Estimated by a model fitted to DFT

{"compound": "Sr(101̄1)/ZrTe₃(001)", "method": "ML-estimated r2SCAN+rVV10", "work of separation [J/m²]": 1.67}
{"compound": "Ta₂B(101)/Ti₅Te₄(110)", "method": "ML-estimated r2SCAN+rVV10", "work of separation [J/m²]": 2.07}
{"compound": "MoC(101̄1) with a Pd(001) overlayer", "method": "ML-estimated r2SCAN+rVV10", "remark": "this method has passed no lab check, and failed one on pairs that react", "work of separation [J/m²]": 4.33}
{"compound": "LiAlO₂(100) with a Sr(111) overlayer", "method": "ML-estimated r2SCAN+rVV10", "remark": "this method failed a lab check: a work of adhesion's change between two substrates", "work of separation [J/m²]": 0.36}
{"compound": "monoclinic BiVO₄(111̄)/CaF₂(111)", "method": "ML-estimated r2SCAN+rVV10", "work of separation [J/m²]": 0.42}
{"compound": "Im-3m Nb(110) on P4/mmm MnIr(112)", "method": "ML-estimated r2SCAN+rVV10", "work of separation [J/m²]": 4.57}
{"compound": "Fe(111)/KErS₂(0001)", "method": "ML-estimated r2SCAN+rVV10", "remark": "this method failed a lab check: work of separation", "work of separation [J/m²]": 0.25}
{"compound": "trigonal La₂O₃(0001)/HgF₂(111)", "method": "ML-estimated r2SCAN+rVV10", "work of separation [J/m²]": 1.51}
{"compound": "Pmn21 Ag3AsS4(010) on R-3m KLaO2(0001)", "method": "ML-estimated r2SCAN+rVV10", "work of separation [J/m²]": 0.32}
{"compound": "Sc-terminated ScB₂(112̄1) with a Nb(110) overlayer", "method": "ML-estimated r2SCAN+rVV10", "remark": "this method has passed no lab check, and failed one on pairs that react", "work of separation [J/m²]": 2.72}
{"compound": "Pm-3m TiTc(111) on P63mc CdS(0001)B", "method": "ML-estimated r2SCAN+rVV10", "remark": "this method failed a lab check: work of separation", "work of separation [J/m²]": 3.26}
{"compound": "Co₂B(101)/RbYS₂(101̄1)", "method": "ML-estimated r2SCAN+rVV10", "remark": "this method failed a lab check: work of separation", "work of separation [J/m²]": 0.89}
{"compound": "I-42m Cu2CdSiTe4(103) on P-3m1 MgO2H2(0001)", "method": "ML-estimated r2SCAN+rVV10", "work of separation [J/m²]": 0.25}
{"compound": "CrB(010)/Mg₂NF(001)", "method": "ML-estimated r2SCAN+rVV10", "remark": "this method failed a lab check: work of separation", "work of separation [J/m²]": 3}
{"compound": "ZrAl₃(101)/InGaP₂(100) [zincblende (110)]", "method": "ML-estimated r2SCAN+rVV10", "remark": "this method failed a lab check: work of separation", "work of separation [J/m²]": 1.84}
{"compound": "tetragonal BaTiO₃(100)/La₂O₂S(011̄1)", "method": "ML-estimated r2SCAN+rVV10", "work of separation [J/m²]": 1.51}